1. RaBeMoS₄O₆ (space group P2, no. 3): ML-r²SCAN with spin–orbit coupling spin-splitting parameter α of the valence band 0.094 eV Å
2. Ba₃MgI₈ (space group I4/mmm, no. 139): ML-r²SCAN with spin–orbit coupling spin-splitting parameter α of the valence band 0.000 eV Å
3. CsK₂CdH₅ (space group Immm, no. 71): ML-r²SCAN with spin–orbit coupling spin-splitting parameter α of the valence band 0.000 eV Å
4. Tl₂PaTaO₆ (space group Fm-3m, no. 225): ML-r²SCAN with spin–orbit coupling spin-splitting parameter α of the valence band 0.000 eV Å
5. RaPb₂(CO₃)₂F₂ (space group R-3m, no. 166): ML-r²SCAN with spin–orbit coupling spin-splitting parameter α of the valence band 0.000 eV Å
6. RbPaV2O8 (space group P-3m1): ML-r²SCAN with spin–orbit coupling spin-splitting parameter α of the valence band 0.000 eV Å
7. Rb2MgGaF7 (space group Imma): ML-r²SCAN with spin–orbit coupling spin-splitting parameter α of the valence band 0.000 eV Å
8. Sr₂CaS₃ (space group P-3m1, no. 164): ML-r²SCAN with spin–orbit coupling spin-splitting parameter α of the valence band 0.000 eV Å
9. LiBaLaTeO6 (space group F-43m): ML-r²SCAN with spin–orbit coupling spin-splitting parameter α of the valence band 0.006 eV Å
10. CsKHgF4 (space group I4mm): ML-r²SCAN with spin–orbit coupling spin-splitting parameter α of the valence band 0.086 eV Å
11. Sr₂I₃Br (space group C2/m, no. 12): ML-r²SCAN with spin–orbit coupling spin-splitting parameter α of the valence band 0.000 eV Å
12. La₅O₂NTe₄ (space group C2/m, no. 12): ML-r²SCAN with spin–orbit coupling spin-splitting parameter α of the valence band 0.000 eV Å
13. C₁₀H₁₂As₄O₅Se₂Zn (space group C2/c, no. 15): ML-r²SCAN with spin–orbit coupling spin-splitting parameter α of the valence band 0.000 eV Å
14. Cs2KCl3O6 (space group Pmmm): ML-r²SCAN with spin–orbit coupling spin-splitting parameter α of the valence band 0.000 eV Å
15. Rb2SnTe3O12 (space group R-3m): ML-r²SCAN with spin–orbit coupling spin-splitting parameter α of the valence band 0.000 eV Å
16. AgPa(PO4)2 (space group Pnnm): ML-r²SCAN with spin–orbit coupling spin-splitting parameter α of the valence band 0.000 eV Å
17. Na₅VO₅ (space group R3, no. 146): ML-r²SCAN with spin–orbit coupling spin-splitting parameter α of the valence band 0.057 eV Å
18. C₁₃H₁₀ClN₃O₃ (space group P-1, no. 2): ML-r²SCAN with spin–orbit coupling spin-splitting parameter α of the valence band 0.000 eV Å
19. NaNGeF₆ (space group P-31c, no. 163): ML-r²SCAN with spin–orbit coupling spin-splitting parameter α of the valence band 0.000 eV Å
20. Rb₃AcCdS₄ (space group P2₁/c, no. 14): ML-r²SCAN with spin–orbit coupling spin-splitting parameter α of the valence band 0.000 eV Å
21. Fr₂Gd₃SbOF₁₄ (space group Cc, no. 9): ML-r²SCAN with spin–orbit coupling spin-splitting parameter α of the valence band 0.076 eV Å
22. TbSbO₂S (space group P-1, no. 2): ML-r²SCAN with spin–orbit coupling spin-splitting parameter α of the valence band 0.000 eV Å
23. La₂HfO₅ (space group Cmcm, no. 63): ML-r²SCAN with spin–orbit coupling spin-splitting parameter α of the valence band 0.000 eV Å
24. PrBiOTe₂ (space group F222, no. 22): ML-r²SCAN with spin–orbit coupling spin-splitting parameter α of the valence band 0.563 eV Å